Machine-learning estimates, not calculations

With surrogate r²SCAN+rVV10, we obtain for I4/mcm Zr2Si(101) on F-43m ZnS(110) (remark: this method failed a lab check: work of separation) a work of separation of 1.76 J/m².
Calculations on the pentatitanium trisilicide (0001) [P6₃/mcm]/SrSn₂As₂(0001) [R3̄m] interface with surrogate r²SCAN+rVV10 yield a work of separation of 2.02 J/m².